monoclinic CaRhSi (calcium rhodium silicide) (#14) by ML-DFT (r2SCAN) -> Im ε_inter at ħω = 3 eV 10
CO (Pca21), Mg on C's site by ML-hybrid DFT (HSE06) (remark: further charges may be stable) -> (-/0) defect level below the bottom of the conduction band 1.1 eV
orthorhombic VN2 (vanadium nitride) (#58), T = 300 K by ML-DFT (r2SCAN) -> off-diagonal contribution to lattice thermal conductivity in percent 1
NaSn3AsTe5 (R3m) by ML-r²SCAN+rVV10 -> hole density-of-states effective mass 1.7 m₀
Th5Al3 (I4/mcm) by ML-DFT (r2SCAN) -> (ρλ)_max (worst transport axis) 22 ×10⁻¹⁶ Ω m²
Mn8Bi15O29(AsO4) (Pm) by ML-r²SCAN+U -> volume magnetization μ_0M 0.06 T
AgCuS (Cmcm) by ML-r²SCAN + SOC -> spin splitting of the conduction band 0 meV
Sr10Ca6GeAsIr2 (P21/m) by ML-DFT (r2SCAN) -> reflectance at the dip 37 %
tetragonal In-Mo-Pt compound In3MoPt2 (#123) by ML-DFT (r2SCAN) (remark: probably metallic, and in good metals electrons carry most of the heat) -> minimum lattice thermal conductivity 0.63 W/mK
hexagonal Cu10Si6Ag2BiIr3 (#186) by ML-DFT (r2SCAN) -> net magnetization 0.00 μB/atom
triclinic Ca4Zr3TiO12 (calcium zirconium titanium oxide) (#2), T = 300 K by ML-DFT (r2SCAN) -> phonon thermal conductivity κ_ph in grains of size 100 nm 2.7 W/mK
orthorhombic Ba-Sr-Ag compound BaSr6Ag6 (#71) by ML-DFT (r2SCAN) -> intensity reflection coefficient at 550 nm 58 %
orthorhombic LaCrTe3 (lanthanum chromium telluride) (#62) by ML-r²SCAN shifted to the HSE06 gap -> α_dir(589 nm) 33 per μm
monoclinic PbZnPd2F8 (lead zinc palladium fluoride) (#12) by ML-r²SCAN shifted to the HSE06 gap -> refractive index in the long-wavelength limit 1.8
orthorhombic Ti-Mn-Ga compound Ti4MnGa3 (#25) by ML-DFT (r2SCAN) -> largest magnetic moment from the spin density integrated over an atomic sphere 3.0 μ_B
BaLaMgRuO6 (I-4) by ML-r²SCAN + SOC -> VB spin splitting 0.1 meV
monoclinic Y3Te2Au2 (#13) by ML-r²SCAN+rVV10 -> perceptual lightness L* 63
rhombohedral Bi2TeSe2 (#160) by ML-r²SCAN+rVV10 and r²SCAN -> Fröhlich α (electrons) 0.4
orthorhombic Cu4Nb2O9 (copper niobium oxide) (#60) by ML-r²SCAN+U+rVV10 -> volume magnetization μ_0M 0.00 T
monoclinic CrMo4W3Se4O24 (#9) by ML-r²SCAN+U -> highest phonon frequency ω_max 961 cm^-1
orthorhombic CsTlTiO3 (cesium thallium titanium oxide) (#63) by ML-r²SCAN shifted to the HSE06 gap -> absorption threshold for vertical transitions at α = 1 μm⁻¹ 4.4 eV
orthorhombic ZnYON (#26) by ML-DFT (r2SCAN) -> Fröhlich electron-phonon coupling parameter for holes 2.1
Cs2Rb4Pb3F18 (P-1) by ML-r²SCAN+U -> hole density-of-states effective mass 20 m₀
SrHf8ZnIn3 (Cmm2) by ML-DFT (r2SCAN) -> T_lum (film thickness 10 nm) 24 %